Estimated by a model fitted to DFT

{"formula": "Pnma NiSi(001) on P-3m1 SnSe2(0001)", "xc": "ML-estimated r2SCAN+rVV10", "remark": "this method failed a lab check: work of separation", "work of separation [J/m²]": 1.11}
{"formula": "Pd(001) on HfN(001) (rock salt structure)", "xc": "ML-estimated r2SCAN+rVV10", "remark": "this method has passed no lab check, and failed one on pairs that react", "work of separation [J/m²]": 4.04}
{"formula": "Pm-3m Cu3Au(111) on F-43m AlSb(100)", "xc": "ML-estimated r2SCAN+rVV10", "remark": "this method failed a lab check: work of separation", "work of separation [J/m²]": 1.61}
{"formula": "cubic ZrRh3(111)/rhombohedral AgScO2(0001)", "xc": "ML-estimated r2SCAN+rVV10", "remark": "this method failed a lab check: work of separation", "work of separation [J/m²]": 2}
{"formula": "cubic TaN(100)/orthorhombic SrSn(111)", "xc": "ML-estimated r2SCAN+rVV10", "work of separation [J/m²]": 1.13}
{"formula": "Pm-3m HoTl(111) on R-3m RbLuS2(0001)", "xc": "ML-estimated r2SCAN+rVV10", "remark": "this method failed a lab check: work of separation", "work of separation [J/m²]": 0.34}
{"formula": "marcasite-type CuSe2(010)/cubic MgPd(100)", "xc": "ML-estimated r2SCAN+rVV10", "work of separation [J/m²]": 2.15}
{"formula": "Cu3Au(111) on B-ended YB2(0001) (aluminium diboride structure)", "xc": "ML-estimated r2SCAN+rVV10", "remark": "this method has passed no lab check, and failed one on pairs that react", "work of separation [J/m²]": 3.93}
{"formula": "rhombohedral As(0001)/orthorhombic SiSe2(110)", "xc": "ML-estimated r2SCAN+rVV10", "remark": "this method failed a lab check: work of separation", "work of separation [J/m²]": 0.19}
{"formula": "cubic RhSi(100)/cubic PbTe(110)", "xc": "ML-estimated r2SCAN+rVV10", "remark": "this method failed a lab check: work of separation", "work of separation [J/m²]": 1.09}
{"formula": "orthorhombic Ti3B4(001)/monoclinic Pt3Si(10-1)", "xc": "ML-estimated r2SCAN+rVV10", "work of separation [J/m²]": 4.36}
{"formula": "orthorhombic SrH2(011)/cubic GaSb(110)", "xc": "ML-estimated r2SCAN+rVV10", "work of separation [J/m²]": 1.08}
{"formula": "P4/mmm MnPt(001) on P63/mmc WB2(0001)", "xc": "ML-estimated r2SCAN+rVV10", "work of separation [J/m²]": 4.66}
{"formula": "wurtz-stannite Cu2ZnSiS4(010)/hexagonal ZnS(10-10) [4H polytype]", "xc": "ML-estimated r2SCAN+rVV10", "work of separation [J/m²]": 0.53}
{"formula": "P4/nmm TaMoN(001) on Fm-3m PbSe(100)", "xc": "ML-estimated r2SCAN+rVV10", "remark": "this method failed a lab check: work of separation", "work of separation [J/m²]": 1.34}
{"formula": "tetragonal PtS(101)/rhombohedral RbDyO2(10-11)", "xc": "ML-estimated r2SCAN+rVV10", "work of separation [J/m²]": 0.86}